Machine-learning estimates, not calculations

estimated HSE06 hybrid DFT gives iodine replacing oxygen complexed with rhenium replacing hafnium in hafnium dioxide (Pca2_1) (remark: shallow levels aren't counted) a transition level above valence band (-4/-5) of 5.94 eV. surrogate HSE06 hybrid DFT gives Sc on Si's site next to interstitial Na in 4H-SiC (P63mc) (remark: shallow levels aren't counted) a transition level above valence band (+1/0) of 0.13 eV.